{"compound": "tetragonal La6CrIn12Pd5Pt4", "space_group": "P4mm", "method": "ML-r2SCAN", "modulus of elasticity in shear [GPa]": 26.8}
{"compound": "ScAl3N4(010) [wurtzite (11-20)] contacted by LaS(100)", "method": "ML-r2SCAN+rVV10 with HSE06 band edges", "remark": "this method failed a lab check", "barrier height ΦBn [eV]": 1.56}
{"compound": "monoclinic Co5Ag7", "space_group": "C2/m", "method": "ML-r2SCAN", "ħω_p [eV]": 5.59}
{"compound": "rhombohedral Co2AuSn4", "space_group": "R-3m", "method": "ML-PBEsol", "heat of formation [eV per atom]": -0.13}